1. ZrOs8B (P-31m), (10-11) surface: ML-r2SCAN WF 4.73 eV
2. YNiCuSn2 (I-4m2): ML-r2SCAN (remark: without LO-TO splitting) maximum zone-center phonon frequency (no LO-TO splitting) 228 cm^-1
3. W (111)/monolayer SnSe2: ML-r2SCAN+rVV10 work per unit area to rigidly separate the interface 6.38 J m⁻²
4. Cu2Zn3(AsTe4)4 (P1): ML-r2SCAN B0 21.1 GPa
5. Te6Se4S2O9 (P21): ML-r2SCANh electronic contribution to the dielectric constant 5.82
6. Sc6Cd2N (Fm-3m): ML-r2SCAN G-modulus 51 GPa
7. Ba2SeS (R-3m), As on Ba's site, in the growth that favours it most: ML-r2SCAN+rVV10 with HSE06 band edges (remark: further charges may be stable) midgap formation energy 1.85 eV
8. Ti2CuSi2 (P4/mbm): ML-r2SCAN estimated Eg 0.00 eV
9. CuPd (110) deposited on MgAl2O4 (001) (spinel structure): ML-r2SCAN+rVV10 with HSE06 band edges n-type Schottky barrier height 3.58 eV
10. Si3Pd2 (R32): ML-r2SCAN enthalpy of formation -0.18 eV/atom
11. ZnSnAsP (P-1): ML-r2SCANh enthalpy of formation -0.26 eV/atom
12. crystalline NbAlN2 on top of a-HfO2: ML-r2SCAN (remark: a learned potential made the glass; this method failed a lab check) effective workfunction Φ_eff 3.92 eV
13. FrCdZrF7 (Cmcm), (1 1 0) facet, from the bulk band edges: ML-HSE06 valence band maximum below the vacuum level 9.42 eV
14. Eu3Mn2Ge10 (P21): ML-PBEsol ρ(300 K) 146 μΩ-cm
15. C12H12Cl2N2O4S (P-1), (1 0 0) facet: ML-r2SCAN+rVV10 valence band maximum below the vacuum level 5.72 eV
16. MgIr2/AlN (10-10) interface: ML-r2SCAN with HSE06 band edges (remark: this method failed a lab check) n-type Schottky barrier height 3.13 eV